These calculated values have been blurred a little, so none is exact

Within approximate DFT-HSE06, a defect pair of Sr substituting for Hf and Si substituting for Hf (SrHf–SiHf) in hafnium(IV) oxide (HfO<sub>2</sub>) (space group Pca2<sub>1</sub>) is found to have a binding energy for E<sub>F</sub> = E<sub>v</sub> + E<sub>g</sub>/2 (> 0 is attractive) of 0.57 eV.
Within approximate DFT-HSE06, a defect pair of a Ga interstitial and N substituting for O (Ga<sub>i</sub>–N<sub>O</sub>) in beta-gallium sesquioxide (space group C2/m) is found to have an E(2+/0) - E<sub>VBM</sub> of 4.01 eV.